Machine-learning estimates, not calculations

compound & theory & remark & work of separation [J m-2] \\
\hline
cubic FeCo(110) on top of delafossite PtCoO2(11-20) & estimated r²SCAN+rVV10 & - & 3.07 \\
monoclinic Co2Al9(001) on top of cubic aluminum phosphide (100) & estimated r²SCAN+rVV10 & this method failed a lab check: work of separation & 1.97 \\